Surrogate-model predictions

## P6<sub>3</sub>/mmc Co(0001)/Pm-3m ScAl<sub>3</sub>(100) interface
surrogate r2SCAN+rVV10 results
work per unit area to separate the interface into two free surfaces: 3.81 J/m2

## P6/mmm SrAg<sub>5</sub>(0001)/Pm-3m Ti<sub>3</sub>AlN(111) interface
surrogate r2SCAN+rVV10 results
work per unit area to separate the interface into two free surfaces: 2.61 J/m2

## P63/mmc Zr(0001) on Pm-3m YZn(111)
surrogate r2SCAN+rVV10 results
work per unit area to separate the interface into two free surfaces: 2.76 J/m2

## Pm-3n Mo3Ge(100) on Pm-3m ZrIr3(100)
surrogate r2SCAN+rVV10 results
work per unit area to separate the interface into two free surfaces: 5.31 J/m2

## P6<sub>3</sub>/mmc Ru(10-10)/Pm-3m Sr<sub>3</sub>SnO(100) interface
surrogate r2SCAN+rVV10 results
work per unit area to separate the interface into two free surfaces: 2.44 J/m2

## P4<sub>2</sub>/mnm IrO<sub>2</sub>(100)/Pnma YFeO<sub>3</sub>(100) interface
surrogate r2SCAN+rVV10 results
remark: this method failed a lab check: work of separation
work per unit area to separate the interface into two free surfaces: 3.08 J/m2

## R-3m Bi(01-12) on I4/mmm Mn2Au(001)
surrogate r2SCAN+rVV10 results
work per unit area to separate the interface into two free surfaces: 2.22 J/m2

## Pmn2<sub>1</sub> Cu<sub>2</sub>CdGeS<sub>4</sub>(110)/P2<sub>1</sub>/c Ba<sub>3</sub>P<sub>14</sub>(010) interface
surrogate r2SCAN+rVV10 results
work per unit area to separate the interface into two free surfaces: 0.6 J/m2

## Pm-3m MgAu(110)/R-3m CsICl<sub>2</sub>(01-12) interface
surrogate r2SCAN+rVV10 results
remark: this method failed a lab check: work of separation
work per unit area to separate the interface into two free surfaces: 1.05 J/m2

## I4/mcm Fe<sub>2</sub>B(101)/Pbam Ca<sub>2</sub>SnO<sub>4</sub>(010) interface
surrogate r2SCAN+rVV10 results
remark: this method failed a lab check: work of separation
work per unit area to separate the interface into two free surfaces: 2.18 J/m2

## Cmc2<sub>1</sub> Rb<sub>2</sub>Se<sub>3</sub>(110)/I4/mcm CsN<sub>3</sub>(100) interface
surrogate r2SCAN+rVV10 results
work per unit area to separate the interface into two free surfaces: 0.38 J/m2

## R-3m Ca<sub>2</sub>PI(0001)/P4mm PbTiO<sub>3</sub>(100) interface
surrogate r2SCAN+rVV10 results
work per unit area to separate the interface into two free surfaces: 0.29 J/m2